| formula | space group | method | remark | result |
|---|---|---|---|---|
| In0.1875Al0.5625Ga0.25Sb/CdSeTe (12.5% Te) interface, coherently strained to (001)-oriented GaSb | - | ML-HSE06+SOC | this method failed a lab check | ΔE_c (second layer relative to the first layer) -1.13 eV |
| Rb3La2AuS5 | P-1 | ML-HSE06 with spin-orbit coupling where it matters, averaged at 300 K, over all directions | - | average hole effective mass (HSE06) 2.14 m₀ |